# Machine-learning estimates for materials that may not exist (not simulated directly)

Calculations on DySBr (No. 59) with ML-r2SCAN and r2SCAN+rVV10 yield a refractive index of 2.09. Calculations on LiSnTiO3 (No. 161) with ML-HSE06, of the electrons alone, at long wavelengths yield a refractive index of 2.65. Calculations on SrZn(SeO4)2 (R-3) with ML-r²SCAN yield a refractive index of 1.78. Calculations on GdBi2O4Br (No. 123) with ML-r2SCAN and HSE06 yield a refractive index of 2.27.